Estimated by a model fitted to DFT

4H-carborundum, vacancy-assisted diffusion of substitutional As on C sites, triply positive by surrogate DFT-HSE06 → migration barrier 5.38 eV
hafnium(IV) oxide (space group Pca2_1, orthorhombic), substitutional B on the Hf site paired with substitutional Mg on the Hf site by ML-predicted DFT-HSE06 (remark: shallow levels aren't counted) → E(−3/−4) - E_VBM 5.64 eV